Estimates, from a fitted model

For each compound: ML-estimated highest phonon frequency [wavenumbers]; ML-estimated melting point [kelvins]
Mn3Ge2Se6: 309 1100
CuO2Cl: 856 560
Y3SnN: 406 2200
SrMnH9: 2110 710
GdIO: 482 1800
CdY2O4: 593 2200
Rb0.15Cs0.85Tl0.9Cl3: 283 650
CaGeN2: 807 1800
K3Sb2I9: 174 770
GaGeSe: 316 1200
CrH3: 1784 770
LiLaO2: 564 1900
La2NiSnO6 (P2_1/c): 679 2200
GdSc3Al4Zn2O14: 780 2000
Na2ReF6: 640 830
NaCrZr0.2Si1.8O6: 1047 1800
Ta2Hg4O9: 843 1100
F2Nb: 485 1300
GaTe4N: 528 820
Sn2As2Ru (R-3m): 252 1200
Sb2PbO4: 685 970
Mo1.9W0.1Se4: 357 1500
MgIn2WS6: 416 1300
NaYSe2 (R-3m): 201 1700